Values estimated by a neural network for known or invented materials

Task: estimate the ML-DFT-HSE06 result for the (11-23) surface of Li2InIrS4 [R-3m] (from the bulk band edges).
Answer: ionization energy 5.48 eV

Q: What does ML-DFT-HSE06 give for a (10-1)-oriented surface of Mn(SbO4)F [P-1, triclinic] (from the bulk band edges)?
A: The ionization energy is 8.99 eV.

Q: What does ML-DFT-HSE06 give for a (100)-oriented surface of SnMoO2F6 [Amm2, orthorhombic] (from the bulk band edges)?
A: The ionization energy is 11.16 eV.

Q: What does ML-DFT-HSE06 give for a (100)-oriented surface of Gd2Si4O11 [C2/c, monoclinic] (from the bulk band edges)?
A: The ionization energy is 8.60 eV.

Q: What does ML-DFT-HSE06 give for a (110)-oriented surface of BaLa2IrO5 [P4/mbm, tetragonal] (from the bulk band edges)?
A: The ionization energy is 2.73 eV.

Q: What does ML-DFT-r2SCAN give for the (130) surface of RbFe2S3 [Cmcm] (from the bulk band edges)?
A: The ionization energy is 5.30 eV.

Q: What does ML-DFT-r2SCAN give for a (11-1)-oriented surface of TiGe2O6 [C2/c, monoclinic] (from the bulk band edges)?
A: The ionization energy is 8.61 eV.

Task: estimate the ML-DFT-HSE06 result for a (0001)-oriented surface of zinc metatitanate [R-3, rhombohedral] (from the bulk band edges).
Answer: ionization energy 7.31 eV

Q: What does ML-r2SCAN+U give for a (201)-oriented surface of Li5FeF8 [Cmmm, orthorhombic] (from the bulk band edges)?
A: The ionization energy is 7.86 eV.

Task: estimate the ML-DFT-r2SCAN result for the (100) surface of Re2P5 [P-1] (from the bulk band edges).
Answer: ionization energy 5.15 eV

Q: What does ML-DFT-HSE06 give for a (20-1)-oriented surface of ScAlTiO5 [Cm, monoclinic] (from the bulk band edges)?
A: The ionization energy is 8.01 eV.

Q: What does ML-DFT-HSE06 give for a (10-11)-oriented surface of LiAl2O4H [P-3m1, trigonal] (from the bulk band edges)?
A: The ionization energy is 7.36 eV.

Q: What does ML-r2SCAN+rVV10 give for a (210)-oriented surface of YZnInTe3 [Pnma, orthorhombic] (from the bulk band edges)?
A: The ionization energy is 4.73 eV.

Task: estimate the ML-r2SCAN+U result for the (100) surface of Co2InAlO6 [P21/c] (from the bulk band edges).
Answer: ionization energy 6.57 eV

Task: estimate the ML-DFT-HSE06 result for the (110) surface of CaRe2O4 [Imma] (from the bulk band edges).
Answer: ionization energy 4.13 eV

Q: What does ML-DFT-r2SCAN give for a (20-1)-oriented surface of Li3YBi2S6 [C2/m, monoclinic] (from the bulk band edges)?
A: The ionization energy is 5.06 eV.

Q: What does ML-DFT-HSE06 give for a (100)-oriented surface of sphene (calcium titanosilicate) [C2/c, monoclinic] (from the bulk band edges)?
A: The ionization energy is 8.12 eV.

Q: What does ML-DFT-r2SCAN give for a (100)-oriented surface of Rb3CaH5 [I4/mcm, tetragonal] (from the bulk band edges)?
A: The ionization energy is 3.40 eV.

Task: estimate the ML-r2SCAN+rVV10 result for a (010)-oriented surface of Dy4Si3S12 [P2_1/c, monoclinic] (from the bulk band edges) (remark: 4f levels left out).
Answer: ionization energy 6.56 eV

Q: What does ML-DFT-r2SCAN give for a (201)-oriented surface of Ag2UTe2O10 [C2/m, monoclinic] (from the bulk band edges)?
A: The ionization energy is 6.55 eV.

Task: estimate the ML-r2SCAN+U result for a (131)-oriented surface of NiNpSn2O8 [Cmmm, orthorhombic] (from the bulk band edges).
Answer: ionization energy 7.06 eV

Q: What does ML-DFT-HSE06 give for a (010)-oriented surface of YAlGeO5 [Pbam, orthorhombic] (from the bulk band edges)?
A: The ionization energy is 9.05 eV.

Task: estimate the ML-r2SCAN+U result for a (331)-oriented surface of Fr3MoF6 [Fm-3m, cubic] (from the bulk band edges).
Answer: ionization energy 3.56 eV

Task: estimate the ML-DFT-r2SCAN result for a (001)-oriented surface of tristrontium aluminate [I4/mmm, tetragonal] (from the bulk band edges).
Answer: ionization energy 3.78 eV

Task: estimate the ML-DFT-r2SCAN result for a (013)-oriented surface of Cs2WSe2S2 [Pnma, orthorhombic] (from the bulk band edges).
Answer: ionization energy 5.12 eV

Q: What does ML-DFT-HSE06 give for the (001) surface of CaHg8Zn7O16 [C2/m] (from the bulk band edges)?
A: The ionization energy is 6.11 eV.

Task: estimate the ML-DFT-HSE06 result for a (110)-oriented surface of K2CuVSe2S2 [C2/c, monoclinic] (from the bulk band edges).
Answer: ionization energy 4.61 eV

Task: estimate the ML-DFT-r2SCAN result for a (10-14)-oriented surface of Y2ZnSnO6 [R-3, rhombohedral] (from the bulk band edges).
Answer: ionization energy 6.59 eV

Task: estimate the ML-DFT-r2SCAN result for a (10-11)-oriented surface of Ti3CuF13 [R3, rhombohedral] (from the bulk band edges).
Answer: ionization energy 6.34 eV

Task: estimate the ML-DFT-HSE06 result for a (100)-oriented surface of Ca2FeO3F [P4/nmm, tetragonal] (from the bulk band edges).
Answer: ionization energy 5.00 eV

Q: What does ML-DFT-HSE06 give for a (0001)-oriented surface of Sb2OPoF2 [R-3m, rhombohedral] (from the bulk band edges)?
A: The ionization energy is 5.52 eV.

Task: estimate the ML-r2SCAN+rVV10 result for the (100) surface of CaYScSe4 [P1] (from the bulk band edges).
Answer: ionization energy 5.21 eV